Estimates, from a fitted model

# ML-estimated mean atomic volume [Å^3]
NaRhCl4, 24
NiAsH5O5, 9.2
ZnH8Na4Br2O2, 14.9
Sr3Ni2Cl2O5, 15.1
KCdRhF6, 15.1
KCdP (space group P4/nmm, #129), 26
Na4C3SO11, 12.1
CrSnAgSe4, 23